{"formula": "Ta12Nb2Zn5Fe5", "sg": "Immm", "xc": "ML-r2SCAN", "resistivity times mean free path [×10⁻¹⁶ Ω m²]": 25}
{"formula": "Cu4Zn3Al", "sg": "I4/mmm", "xc": "ML-r2SCAN", "mean sound speed [km/s]": 2.8}